# ML estimates for possibly hypothetical materials

When the Ir (001)–SrF$_{2}$ (111) interface is calculated with ML-r²SCAN+rVV10 with HSE06 band edges, the φ$_{Bn}$ is 4.28 eV.
We ran ML-r²SCAN+rVV10 with HSE06 band edges on Pt3Sn(111) on YF3(001) (β-YF3 structure) and found that its φ$_{Bn}$ is 4.96 eV.
We ran ML-r²SCAN+rVV10 with HSE06 band edges on the Ag (001)–β-gallia-structured Ga$_{2}$O$_{3}$ (100) interface and found that its φ$_{Bn}$ is 0.35 eV.
When the K (110)–BaO-ended BaTiO$_{3}$ (001) interface is calculated with ML-r²SCAN+rVV10 with HSE06 band edges, the φ$_{Bn}$ is 0.34 eV.
When the Re (0001)–Na$_{2}$O (110) interface is calculated with ML-r²SCAN+rVV10 with HSE06 band edges, the φ$_{Bn}$ is 0.40 eV.
When the Ta (110)–TeO$_{2}$ (101) interface is calculated with ML-r²SCAN+rVV10 with HSE06 band edges, the φ$_{Bn}$ is 1.67 eV.
When Pt3Sn(111) on HfGeO4(112) (scheelite structure) is calculated with ML-r²SCAN+rVV10 with HSE06 band edges, the φ$_{Bn}$ is 3.31 eV.
When the Tl (0001)–La$_{2}$O$_{3}$ (0001) interface is calculated with ML-r²SCAN+rVV10 with HSE06 band edges, the φ$_{Bn}$ is 1.98 eV.
When the Mg (0001)–NaF (110) interface is calculated with ML-r²SCAN+rVV10 with HSE06 band edges, the φ$_{Bn}$ is 1.79 eV.
When the Zr (0001)–MgGa$_{2}$O$_{4}$ (001) interface is calculated with ML-r²SCAN+rVV10 with HSE06 band edges, the φ$_{Bn}$ is 0.65 eV.
We ran ML-r²SCAN+rVV10 with HSE06 band edges on the Cd (0001)–CaZrO$_{3}$ (001) interface and found that its φ$_{Bn}$ is 1.79 eV.
When Ir(001) on GaN(11−20) (wurtzite structure) is calculated with ML-r²SCAN+rVV10 with HSE06 band edges, the φ$_{Bn}$ is 1.52 eV.
We ran ML-r²SCAN+rVV10 with HSE06 band edges on the Tl (0001)–SrO (001) interface and found that its φ$_{Bn}$ is 2.30 eV.
We ran ML-r²SCAN+rVV10 with HSE06 band edges on the Ru (0001)–LiTaO$_{3}$ (11$\bar{2}$0) interface and found that its φ$_{Bn}$ is 1.68 eV.
We ran ML-r²SCAN+rVV10 with HSE06 band edges on the Sn (100)–corundum-structured Ga$_{2}$O$_{3}$ (0001) interface and found that its φ$_{Bn}$ is 1.39 eV.
When the Rh (001)–LiYF$_{4}$ (112) interface is calculated with ML-r²SCAN+rVV10 with HSE06 band edges, the φ$_{Bn}$ is 4.52 eV.
When the W (110)–SrSnO$_{3}$ (001) interface is calculated with ML-r²SCAN+rVV10 with HSE06 band edges, the φ$_{Bn}$ is -0.13 eV.
We ran ML-r²SCAN+rVV10 with HSE06 band edges on the Pt (001)–layered boron nitride-structured BN (0001) interface and found that its φ$_{Bn}$ is 4.06 eV.
We ran ML-r²SCAN+rVV10 with HSE06 band edges on the Co (0001)–BeAl$_{2}$O$_{4}$ (100) interface and found that its φ$_{Bn}$ is 5.12 eV.
When the Cd (0001)–La$_{2}$SiO$_{5}$ (100) interface is calculated with ML-r²SCAN+rVV10 with HSE06 band edges, the φ$_{Bn}$ is 2.55 eV.
When Sb(0001) on TiO2(101) (rutile structure) is calculated with ML-r²SCAN+rVV10 with HSE06 band edges, the φ$_{Bn}$ is 0.53 eV.
We ran ML-r²SCAN+rVV10 with HSE06 band edges on the Pd (001)–MgWO$_{4}$ ($\bar{1}$11) interface and found that its φ$_{Bn}$ is 1.28 eV.
We ran ML-r²SCAN+rVV10 with HSE06 band edges on the Sn (100)–ScPO$_{4}$ (100) interface and found that its φ$_{Bn}$ is 2.01 eV.
When the Ir (001)–diamond-structured C (111) interface is calculated with ML-r²SCAN+rVV10 with HSE06 band edges, the φ$_{Bn}$ is 4.08 eV.